HfSiO4 (space group I41/amd), Si/Hf site exchange, charge: 0 / ML-r²SCAN / defect formation energy E_form of a closely spaced antisite pair 7.9 eV
Sc2InC MAX phase, In/Sc site exchange, charge: 0 / ML-r²SCAN / defect formation energy E_form of a closely spaced antisite pair 3.7 eV
ThPd5Ag2 (space group I4/mmm), Ag and Pd on each other's sites, charge: 0 / ML-r²SCAN / defect formation energy E_form of a closely spaced antisite pair 0.1 eV
ZrAsTe (space group Immm), As and Te on each other's sites, charge: 0 / ML-r²SCAN / defect formation energy E_form of a closely spaced antisite pair 1.2 eV
YFeSe2 (space group Cmcm), Se and Fe on each other's sites, charge: 0 / ML-r²SCAN / defect formation energy E_form of a closely spaced antisite pair 3.3 eV
Ti5Mn6B2Mo3Ru2 (space group Immm), Ru/B site exchange, charge: 0 / ML-r²SCAN / defect formation energy E_form of a closely spaced antisite pair 1.0 eV
MoPtP8 (space group P-31c), Mo/Pt site exchange, charge: 0 / ML-r²SCAN / defect formation energy E_form of a closely spaced antisite pair 3.4 eV
LaZn2In2Ge4Mo (space group I4/mmm), Ge/Zn site exchange, charge: 0 / ML-r²SCAN / defect formation energy E_form of a closely spaced antisite pair 0.5 eV
BaIr2Pd2C (space group I4/mmm), Pd/Ir site exchange, charge: 0 / ML-r²SCAN / defect formation energy E_form of a closely spaced antisite pair 0.4 eV
ZrAl3 (space group P63/mmc), Al and Zr on each other's sites, charge: 0 / ML-r²SCAN / defect formation energy E_form of a closely spaced antisite pair 2.3 eV
FeBaF4 (space group I4/mcm), Fe and Ba on each other's sites, charge: 0 / ML-r²SCAN / defect formation energy E_form of a closely spaced antisite pair 2.0 eV
Ta10V6Co9Si5 (space group R-3m), Si and Co on each other's sites, charge: 0 / ML-r²SCAN / defect formation energy E_form of a closely spaced antisite pair 0.6 eV